Estimates, from a fitted model

For each compound: ML-estimated shear modulus μ [GPa]; ML-estimated heat of formation [eV/at.]; ML-estimated bulk modulus K [gigapascals]
Ba₀.₉₂Ni₄P₁₀.₁₄Sn₁.₈₆ | 62 -0.44 100
GaV₂Ge [#194] | 77 -0.31 140
Zr0.7Nb0.3C0.94 | 187 -1.00 240
Ge2Zn3 | 35.8 0.00 69
TbAs₂ | 46.2 -1.09 79
Li₂.₈₅Au₀.₁₅Sb | 23.5 -0.66 30
TaMn | 119 -0.17 200
LiCdF₃ | 29.7 -2.69 69
Ga₂BeO₄ | 107 -2.52 210
BiCsBr₄ | 5.6 -1.22 11
CaGd2In2O7 | 66 -2.94 150
TbBrO | 28.5 -3.27 48
Al₂CaBaP₂O₁₀ | 51 -3.27 90
Cu₃C | 52 0.35 140
Mg₂Si₀.₄₉Sn₀.₅Bi₀.₀₀₉₇As₀.₀₀₀₃ | 39.7 -0.25 48
Ni₂ZnZrSb₂ | 49.3 -0.60 100
Y₂FeGa | 34.1 -0.40 71
NdCsGeO₄ | 32.3 -2.73 70
MnB₀.₉₅O₀.₀₅ | 152 -0.47 230
Na₂S₃ | 11.7 -0.84 21
Ti₃Si₀.₆Ge₀.₄C₂ | 135 -0.90 170
Ga₂BaEr₂O₇ | 71 -3.16 140
Fe₀.₉Au₀.₁ | 66 0.04 150
IrNi₀.₄₅Ga₄.₅₅ | 56 -0.40 120
Al₄Gd | 44.3 -0.36 78
AuBi₂Cs₅ | 6.2 -0.51 14
Ti₃Si₀.₈₈Ge₀.₁₂C₂ | 140 -0.90 180
Na0.968Cd0.03Al0.97Ba0.032Si2O6 | 82 -3.14 130
Mg₂Ge₀.₈₅Si₀.₁₅ | 46.8 -0.34 54
FePd1.8Ni1.2 | 68 -0.13 180
YH₄BrN₂ | 16.3 -0.89 31
Al1.7Fe0.3O3 | 115 -3.18 220